Throughout this document, values are a machine-learned model's estimates of what the named functional would produce, not calculations or measurements. Some random noise has been added.

Next is Re-terminated rhenium diboride-structured ReB2(0001) coated with Sb(0001), with Ti at a coverage of 2.14 ML at the boundary (remark: this method has passed no lab check, and failed one on pairs that react), where estimated r²SCAN+rVV10 puts the impurity-modified work of separation at about 2.7 J m-2.
Our estimated HSE estimate of the Eb (neutral defects, positive = bound) for the F_i–Mn_i pair in α-OSn is 0.51 eV.
The entry for a complex of a boron interstitial defect and a vanadium-on-zinc substitution in cubic zinc telluride (F$\bar{4}$3m) records the estimated HSE pairing energy (neutral pair from neutral constituents, > 0 is attractive) as about 2.13 eV.
Within the estimated r²SCAN approximation, the work of adhesion (energy per area to part the interface into relaxed surfaces, leaving the impurity where the energy is lower) for the Ir(111)/Fe2P-structured Pd2Si(11-21) boundary decorated with 1.9 Al atoms per square nanometre (remark: not checked against measurements) takes the value 3.1 J m-2.
The segregation energy obtained with estimated r²SCAN for the a-Sc0.6La0.4O1.5/Si(100) interface with an extra Ag atom between lattice sites (remark: an idealized interface; a learned potential made the glass) is -1.3 eV.
Note on Re on Si's site next to interstitial Au in zinc-blende SiGe (F-43m, an ordered alloy): binding energy (positive if they attract) (between neutral defects) with estimated HSE is 1.4 eV.
For Na at an interstitial site bound to a single PV defect in diamond-cubic Ge (Fd-3m) (remark: all defects neutral), estimated HSE gives the binding energy of the added interstitial as about 1.7 eV.
Here the binding energy (positive if they attract) (between neutral defects) for a vacancy of As next to Sb on B's site in cubic BAs (F-43m) is given by estimated HSE as 5.2 eV.
